About these data: all values are estimated by a machine-learned model of the named method and are neither calculated nor measured. Some random noise has been added.

For the segregation energy (energy change on moving the dopant from inside the semiconductor to its most stable interface site) of the AuSn/Si(001) interface with C at an interstitial site (remark: an idealized interface), ML-r2SCAN yields about -0.98 eV.
Checked the ML-r2SCAN segregation energy per atom (most stable interface position minus a position inside the semiconductor) for the Cu interstitial at the interface between ScGe and Ge(001) (remark: an idealized interface) and got -1.19 eV.
We report the ML-r2SCAN dopant segregation energy (best interface site relative to the semiconductor interior, negative if the interface is preferred) for the Cr/SiGe(001) heterointerface hosting substitutional Zn (remark: an idealized interface) as -1.08 eV.
Within the ML-r2SCAN approximation, the interfacial segregation energy (energy at the preferred interface site, taking the semiconductor interior as zero) for the Mo_i defect at the junction of LaGe and Si(110) (remark: an idealized interface) takes the value about -2.27 eV.
If you need the dopant segregation energy for one O atom in an interstitial position at the junction of Mo3Si and Si(110) (remark: an idealized interface), ML-r2SCAN gives -0.6 eV.
Based on ML-r2SCAN, the segregation energy (final minus initial energy as the dopant leaves the semiconductor interior for the best interface site) for Mg on a host lattice site at the interface of Si(001) with an overlayer of ZrAg (remark: an idealized interface) is estimated at -3.22 eV.
